# Estimates from a network trained on simulations (not first-principles results)

Within ML-r2SCAN and r2SCAN+rVV10, TlGaSe2 (space group I4/mcm) is found to have an electronic permittivity of 8.6. V₃Bi₇O₁₈ (space group P1, #1) was studied in ML-r2SCAN meta-GGA, where its electronic permittivity equals 5.31. Within ML-r2SCAN meta-GGA, titanium nitride bromide (TiNBr) (space group P4/nmm, #129) is found to have an electronic permittivity by r2SCAN of 7.08. InLiRb₂P₂ (space group Ibam, #72) was studied in ML-r2SCAN and r2SCAN+rVV10, where its electronic permittivity equals 6.10. Within ML-HSE06 hybrid DFT, PdCs₂Si₅S₁₂ (space group I4/mcm, #140) is found to have an electronic permittivity of 3.63. Within ML-r2SCAN meta-GGA, Al₂Ni₂Mg₂O₉ (space group P-3c1, #165) is found to have an electronic permittivity of 6.30. Within ML-HSE06 hybrid DFT, KLaBeF6 (space group Pbcn) is found to have an electronic permittivity of 2.14. Within ML-r2SCAN+U and HSE06, SrMn2Cd2O8 (space group P2) is found to have an electronic permittivity of 4.15. Within ML-HSE06 hybrid DFT, In₂K₂Se₃ (space group C2/m, #12) is found to have an electronic permittivity of 5.31. ZrU₃Na₄N₈ (space group R-3m, #166) was studied in ML-r2SCAN meta-GGA, where its electronic permittivity by r2SCAN equals 6.69. Au₂CdSiS₄ (space group I-42d, #122) was studied in ML-HSE06 hybrid DFT, where its electronic permittivity equals 5.65. NpAuKSe₃ (space group Cmcm, #63) was studied in ML-r2SCAN and r2SCAN+rVV10, where its electronic permittivity equals 7.63. Cd₂ZnSe₃ (space group Cm, #8) was studied in ML-r2SCAN meta-GGA, where its electronic permittivity equals 6.46. AuSn₂URa₂S₁₂ (space group P-1, #2) was studied in ML-r2SCAN and r2SCAN+rVV10, where its electronic permittivity equals 6.19. Within ML-r2SCAN meta-GGA, InGdTeO6 (space group P-31c) is found to have an electronic permittivity of 3.87. Within ML-r2SCAN meta-GGA, SrCaYBiO6 (space group P-1) is found to have an electronic permittivity by r2SCAN of 4.19. Within ML-HSE06, on the structure from r2SCAN+U, CoBa₂Si₂O₇ (space group Pmn2₁, #31) is found to have an electronic permittivity of 2.91. Within ML-r2SCAN meta-GGA, BaRbPS₄ (space group Pnma, #62) is found to have an electronic permittivity by r2SCAN of 3.90. Ag₄Ti₃Li₈Se₄S₈ (space group I-42m, #121) was studied in ML-HSE06 hybrid DFT, where its electronic permittivity equals 4.65. LiVRuSi (space group F-43m) was studied in ML-r2SCAN meta-GGA, where its electronic permittivity equals 29.2. Within ML-r2SCAN meta-GGA, TaCuTl₂Te₄ (space group C2/c, #15) is found to have an electronic permittivity by r2SCAN of 9.8. Within ML-r2SCAN meta-GGA, MoY₂LiC₂O₉ (space group Fd-3m, #227) is found to have an electronic permittivity of 3.71. Within ML-r2SCAN+U and HSE06, Ge₃PdO₈ (space group I4₁md, #109) is found to have an electronic permittivity of 5.04. Within ML-r2SCANh, TlIn(CO3)2 (space group C2/c) is found to have an electronic permittivity of 3.11.